Machine-learning estimates, not calculations

wurtzite GaN, V_N-Ga_i pair
functional: estimated HSE06
fixed-charge binding energy (q = +4): 0.17 eV